{"compound": "a-Hf0.6In0.4O1.31N0.33/WSe2 monolayer interface", "method": "ML-r²SCAN with hybrid band edges", "remark": "a learned potential made the glass; this method failed a lab check", "electron barrier [eV]": 0.24}